Machine-learning estimates, not calculations

MgPd(111)/PdGa(111) by surrogate r2SCAN+rVV10 -> interface separation energy 2.92 J m⁻²
CoSi2(111)/FePt(001) by surrogate r2SCAN+rVV10 -> interface separation energy 4.04 J m⁻²
PtSn(10-11)/ZrSiO4(100) by surrogate r2SCAN+rVV10 (remark: this method failed a lab check: work of separation) -> interface separation energy 0.74 J m⁻²
IrSi(010)/InN(11-20) by surrogate r2SCAN+rVV10 (remark: this method failed a lab check: work of separation) -> interface separation energy 3.74 J m⁻²
SrPd5(10-10)/MoP(10-11) by surrogate r2SCAN+rVV10 -> interface separation energy 3.46 J m⁻²
Zr2Se(010)/NiMnSb(111) by surrogate r2SCAN+rVV10 -> interface separation energy 2.75 J m⁻²
NdMg2(111)/VB2(10-11) by surrogate r2SCAN+rVV10 -> interface separation energy 2.79 J m⁻²
SrMoO4(001)/CdO(100) by surrogate r2SCAN+rVV10 -> interface separation energy 0.58 J m⁻²
Nb(110)/CsS(011) by surrogate r2SCAN+rVV10 (remark: this method failed a lab check: work of separation) -> interface separation energy 1.79 J m⁻²
Pnma SrNbO3(010) on R-3m Ba2NF(10-14) by surrogate r2SCAN+rVV10 (remark: this method failed a lab check: work of separation) -> interface separation energy 2.79 J m⁻²
Fe3C(010)/bcc W(110) by surrogate r2SCAN+rVV10 -> interface separation energy 5.57 J m⁻²
Cu3Au(100)/β-W(100) by surrogate r2SCAN+rVV10 -> interface separation energy 4.79 J m⁻²